Surrogate-model predictions

surrogate hybrid DFT (HSE06) gives a C interstitial defect paired with Nb substituting for Hf (C_{i}–Nb_{Hf}) in monoclinic hafnia [P21/c] an association energy for (Nb_{Hf}-C_{i})^3- formed from Nb_{Hf}^- + C_{i}^2- (energy cost of separating the pair) of 0.23 eV.